Hg2Tl6Sb (P-62m)
functional: ML-r2SCAN meta-GGA
predicted bandgap: 0.00 eV

Zr3SnO8 (P2/c)
functional: ML-r2SCAN meta-GGA
ε∞ (r2SCAN): 4.61

cubic CdCu2H2Cl2 (I213, cubic)
functional: ML-r²SCAN+rVV10
effective hole mass: 4.1 m₀

CuRh2S4 (Fd-3m)
functional: ML-r2SCAN meta-GGA
resistivity ρ at 300 K: 196 uOhm cm